# Surrogate-model predictions for real and hypothetical materials

Y12SnO20 [I23] was studied in ML-r2SCAN meta-GGA, where its hydrostatic charge coefficient dh (absolute value) equals 0.07 pC/N.

Within ML-r2SCAN+rVV10, PtSnTe3 [P-1] is found to have a λ at the reflectance dip of 540 nm.

Within ML-r2SCAN meta-GGA, Zr30Cd14Ag21 [R-3m] is found to have an imaginary part of the dielectric constant at a wavelength of 633 nm of 20.3.

Within ML-r2SCAN meta-GGA, LaHfZrIn8Re2 [R3] is found to have a ħω_p (intraband, unscreened) of 2.66 eV.